β-Ga2O3/β-AlxIn1−xGaO3 (x = 0.5) heterojunction, coherently strained to (−201)-oriented β-Ga2O3 by an ML model of a dielectric-dependent hybrid with spin–orbit coupling (remark: this method failed a lab check) -> hole barrier from the first layer into the second -0.41 eV
YxBi1−xScO3 (x = 0.5)/PbSnO3 heterojunction, coherently strained to (001)-oriented SrHf0.75Sn0.25O3 by an ML model of a dielectric-dependent hybrid with spin–orbit coupling (remark: this method failed a lab check) -> hole barrier from the first layer into the second 0.14 eV
β-(AlxGa1−x)2O3 (x = 0.625)/β-AlxIn1−xGaO3 (x = 0.5) heterojunction, coherently strained to (001)-oriented β-AlIn0.25Ga0.75O3 by an ML model of a dielectric-dependent hybrid with spin–orbit coupling (remark: this method failed a lab check) -> hole barrier from the first layer into the second -0.46 eV
PbTiO3/LaAlxSc1−xO3 (x = 0.5) heterojunction, coherently strained to (001)-oriented La0.5Y0.5AlO3 by an ML model of a dielectric-dependent hybrid with spin–orbit coupling (remark: this method failed a lab check) -> hole barrier from the first layer into the second 1.33 eV
β-Al0.25In0.5Ga1.25O3/β-Al1.25In0.25Ga0.5O3 on β-Ga2O3(001) by an ML model of a dielectric-dependent hybrid with spin–orbit coupling (remark: this method failed a lab check) -> hole barrier from the first layer into the second 0.41 eV
KTaxSb1−xO3 (x = 0.75)/NaTaO3 heterojunction, coherently strained to (001)-oriented SrTiO3 by an ML model of a dielectric-dependent hybrid with spin–orbit coupling (remark: this method failed a lab check) -> hole barrier from the first layer into the second -0.11 eV
K0.5Na0.5NbO3/AgNbO3 on AgTa0.75Nb0.25O3(001) by an ML model of a dielectric-dependent hybrid with spin–orbit coupling (remark: this method failed a lab check) -> hole barrier from the first layer into the second -0.77 eV
KTaO3/AgTaxNb1−xO3 (x = 0.5) heterojunction, coherently strained to (001)-oriented Ca0.5Pb0.5SnO3 by an ML model of a dielectric-dependent hybrid with spin–orbit coupling (remark: this method failed a lab check) -> hole barrier from the first layer into the second -0.72 eV
LaAl0.25Sc0.75O3/AgTa0.5Sb0.5O3 on CaSnO3(001) by an ML model of a dielectric-dependent hybrid with spin–orbit coupling (remark: this method failed a lab check) -> hole barrier from the first layer into the second -0.34 eV
BaTiO3/BiAlxSc1−xO3 (x = 0.25) heterojunction, coherently strained to (001)-oriented PrScO3 by an ML model of a dielectric-dependent hybrid with spin–orbit coupling (remark: this method failed a lab check) -> hole barrier from the first layer into the second -0.56 eV
La0.5Y0.5Sc0.75Lu0.25O3/NaTaO3 heterojunction, coherently strained to (001)-oriented LaScO3 by an ML model of a dielectric-dependent hybrid with spin–orbit coupling (remark: this method failed a lab check) -> hole barrier from the first layer into the second 0.12 eV
LaGaO3/KTaxNb1−xO3 (x = 0.5) heterojunction, coherently strained to (001)-oriented SrTiO3 by an ML model of a dielectric-dependent hybrid with spin–orbit coupling (remark: this method failed a lab check) -> hole barrier from the first layer into the second 0.01 eV
Sr0.5Pb0.5SnO3/SrSnO3 on Sr0.5Ca0.5ZrO3(001) by an ML model of a dielectric-dependent hybrid with spin–orbit coupling (remark: this method failed a lab check) -> hole barrier from the first layer into the second 1.08 eV
PbTiO3/NaNbO3 heterojunction, coherently strained to (001)-oriented SrTiO3 by an ML model of a dielectric-dependent hybrid with spin–orbit coupling (remark: this method failed a lab check) -> hole barrier from the first layer into the second 1.28 eV
Ba0.5Pb0.5Hf0.5Sn0.5O3/NaTa0.5Sb0.5O3 on SrTiO3(001) by an ML model of a dielectric-dependent hybrid with spin–orbit coupling (remark: this method failed a lab check) -> hole barrier from the first layer into the second 1.03 eV
LaScxY1−xO3 (x = 0.25)/SrSnO3 heterojunction, coherently strained to (001)-oriented KTaO3 by an ML model of a dielectric-dependent hybrid with spin–orbit coupling (remark: this method failed a lab check) -> hole barrier from the first layer into the second 0.74 eV
Sr0.5Pb0.5GeO3/PbTiO3 on SrTiO3(001) by an ML model of a dielectric-dependent hybrid with spin–orbit coupling (remark: this method failed a lab check) -> hole barrier from the first layer into the second -0.42 eV
SrSnO3/BaZrO3 heterojunction, coherently strained to (001)-oriented BaSnO3 by an ML model of a dielectric-dependent hybrid with spin–orbit coupling (remark: this method failed a lab check) -> hole barrier from the first layer into the second -0.18 eV
β-Al0.75In0.5Ga0.75O3/β-AlIn0.5Ga0.5O3 on β-In0.5Ga1.5O3(001) by an ML model of a dielectric-dependent hybrid with spin–orbit coupling (remark: this method failed a lab check) -> hole barrier from the first layer into the second 0.09 eV
BaZrxTi1−xO3 (x = 0.5)/AgTaO3 heterojunction, coherently strained to (001)-oriented SrTiO3 by an ML model of a dielectric-dependent hybrid with spin–orbit coupling (remark: this method failed a lab check) -> hole barrier from the first layer into the second -0.62 eV
β-Al0.25In0.5Ga1.25O3/β-Al1.5Ga0.5O3 on β-Al0.5Ga1.5O3(−201) by an ML model of a dielectric-dependent hybrid with spin–orbit coupling (remark: this method failed a lab check) -> hole barrier from the first layer into the second 0.80 eV
KNbO3/LaGaxY1−xO3 (x = 0.5) heterojunction, coherently strained to (001)-oriented BaZr0.75Sn0.25O3 by an ML model of a dielectric-dependent hybrid with spin–orbit coupling (remark: this method failed a lab check) -> hole barrier from the first layer into the second 0.44 eV
KNbO3/SrHfO3 heterojunction, coherently strained to (001)-oriented SrSnO3 by an ML model of a dielectric-dependent hybrid with spin–orbit coupling (remark: this method failed a lab check) -> hole barrier from the first layer into the second 0.60 eV
KTaxNb1−xO3 (x = 0.75)/SrxPb1−xSnO3 (x = 0.5) heterojunction, coherently strained to (001)-oriented BiSc0.75In0.25O3 by an ML model of a dielectric-dependent hybrid with spin–orbit coupling (remark: this method failed a lab check) -> hole barrier from the first layer into the second -0.46 eV